Estimates for ideal, clean interfaces

Task: estimate the surrogate r2SCAN+rVV10 result for a hexagonal molybdenum diselenide (0001)/hexagonal molybdenum disulfide (0001) stack.
Answer: ideal work of separation 0.41 J m⁻²

Task: estimate the surrogate r2SCAN+rVV10 result for an orthorhombic strontium zinc oxide (101)/orthorhombic Ba2ZnAs2(010) stack.
Answer: ideal work of separation 0.87 J m⁻²

Task: estimate the surrogate r2SCAN+rVV10 result for a cubic iridium(100)/tetragonal zinc silicon arsenide (110) stack (remark: this method failed a lab check: work of separation).
Answer: ideal work of separation 3.85 J m⁻²

Q: What does surrogate r2SCAN+rVV10 give for a tetragonal Ir3Si(110)/tungsten(110) [Im-3m] stack?
A: The ideal work of separation is 6.73 J m⁻².

Q: What does surrogate r2SCAN+rVV10 give for a cubic YNi2(111)/rhombohedral PtCoO2(11-20) stack?
A: The ideal work of separation is 4.19 J m⁻².

Task: estimate the surrogate r2SCAN+rVV10 result for a tetragonal tetrapalladium sulfide (100)/orthorhombic sodium magnesium fluoride (101) stack (remark: this method failed a lab check: work of separation).
Answer: ideal work of separation 0.75 J m⁻²

Q: What does surrogate r2SCAN+rVV10 give for Pbcn Mo2C(010) on Fm-3m Th(110)?
A: The ideal work of separation is 3.79 J m⁻².

Q: What does surrogate r2SCAN+rVV10 give for a hexagonal yttrium disilicide (11-20)/monoclinic niobium triselenide (10-1) stack?
A: The ideal work of separation is 0.58 J m⁻².

Task: estimate the surrogate r2SCAN+rVV10 result for a hexagonal lanthanum(0001)/orthorhombic niobium monoboride (010) stack.
Answer: ideal work of separation 3.06 J m⁻²

Q: What does surrogate r2SCAN+rVV10 give for a rhombohedral molybdenum diboride (10-14)/cubic copper disulfide (110) stack?
A: The ideal work of separation is 2.61 J m⁻².

Q: What does surrogate r2SCAN+rVV10 give for a tetragonal magnesium hydride (100)/titanium dioxide (110) [P42/mnm] stack?
A: The ideal work of separation is 1.09 J m⁻².

Task: estimate the surrogate r2SCAN+rVV10 result for a tetragonal TaNi2(110)/cubic platinum(111) stack.
Answer: ideal work of separation 5.1 J m⁻²

Q: What does surrogate r2SCAN+rVV10 give for R-3m HgIn(01-12) on I4/mcm CuAl2(211)?
A: The ideal work of separation is 1.5 J m⁻².

Task: estimate the surrogate r2SCAN+rVV10 result for the molybdenum mononitride (10−11) (δ-MoN structure)–strontium(001) interface (remark: this method has passed no lab check, and failed one on pairs that react).
Answer: ideal work of separation 1.92 J m⁻²

Q: What does surrogate r2SCAN+rVV10 give for R-3 ZnTiO3(0001) on Pnma GdAlO3(110)?
A: The ideal work of separation is 1.87 J m⁻².

Q: What does surrogate r2SCAN+rVV10 give for a tetragonal yttrium disilicide (001)/hexagonal tantalum disilicide (0001) stack?
A: The ideal work of separation is 2.79 J m⁻².